# Estimates from a network trained on simulations for real and hypothetical materials (not first-principles results)

Compound; Functional; Remark; Result
K0.5Na0.5Ta0.5Nb0.5O3/CaHf0.5Ti0.5O3 on Ba0.5Pb0.5TiO3(001); an ML model of a dielectric-dependent hybrid+SOC; this method failed a lab check; conduction-band edge of CaHf0.5Ti0.5O3 above that of K0.5Na0.5Ta0.5Nb0.5O3 1.2 eV
LaAl0.75Sc0.25O3/K0.5Ag0.5NbO3 heterojunction, strained to BiAl0.75Ga0.25O3 (001); an ML model of a dielectric-dependent hybrid+SOC; this method failed a lab check; conduction-band edge of K0.5Ag0.5NbO3 above that of LaAl0.75Sc0.25O3 -2.9 eV
β-Al1.5Ga0.5O3/β-Al0.75In0.25GaO3 on β-Ga2O3(010); an ML model of a dielectric-dependent hybrid+SOC; this method failed a lab check; conduction-band edge of β-Al0.75In0.25GaO3 above that of β-Al1.5Ga0.5O3 -1.0 eV
LaAl0.75Y0.25O3/YScO3 heterojunction, strained to K0.5Ag0.5TaO3 (001); an ML model of a dielectric-dependent hybrid+SOC; this method failed a lab check; conduction-band edge of YScO3 above that of LaAl0.75Y0.25O3 0.4 eV
BiSc0.75In0.25O3/NaNbO3 on BaSnO3(001); an ML model of a dielectric-dependent hybrid+SOC; this method failed a lab check; conduction-band edge of NaNbO3 above that of BiSc0.75In0.25O3 -0.9 eV
β-Al1.25Ga0.75O3/β-Al1.25In0.25Ga0.5O3 on β-Al0.25In0.5Ga1.25O3(010); an ML model of a dielectric-dependent hybrid+SOC; this method failed a lab check; conduction-band edge of β-Al1.25In0.25Ga0.5O3 above that of β-Al1.25Ga0.75O3 -0.5 eV
Ba0.5Pb0.5HfO3/LaScO3 heterojunction, strained to BaSn0.75Ge0.25O3 (001); an ML model of a dielectric-dependent hybrid+SOC; this method failed a lab check; conduction-band edge of LaScO3 above that of Ba0.5Pb0.5HfO3 1.5 eV
PbZr0.5Sn0.5O3/Ba0.5Sr0.5HfO3 heterojunction, strained to CaHfO3 (001); an ML model of a dielectric-dependent hybrid+SOC; this method failed a lab check; conduction-band edge of Ba0.5Sr0.5HfO3 above that of PbZr0.5Sn0.5O3 1.8 eV
β-Al0.5In0.5GaO3/β-(Al0.75Ga0.25)2O3 heterojunction, strained to β-AlIn0.5Ga0.5O3 (−201); an ML model of a dielectric-dependent hybrid+SOC; this method failed a lab check; conduction-band edge of β-Al1.5Ga0.5O3 above that of β-Al0.5In0.5GaO3 1.0 eV
β-Al1.5Ga0.5O3/β-Al1.5In0.5O3 on β-Ga2O3(−201); an ML model of a dielectric-dependent hybrid+SOC; this method failed a lab check; conduction-band edge of β-Al1.5In0.5O3 above that of β-Al1.5Ga0.5O3 -0.2 eV
PbSnO3/KTa0.5Sb0.5O3 heterojunction, strained to LaGaO3 (001); an ML model of a dielectric-dependent hybrid+SOC; this method failed a lab check; conduction-band edge of KTa0.5Sb0.5O3 above that of PbSnO3 1.2 eV
β-(Al0.625Ga0.375)2O3/β-Al1.5In0.25Ga0.25O3 heterojunction, strained to β-Al0.75Ga1.25O3 (010); an ML model of a dielectric-dependent hybrid+SOC; this method failed a lab check; conduction-band edge of β-Al1.5In0.25Ga0.25O3 above that of β-Al1.25Ga0.75O3 -0.4 eV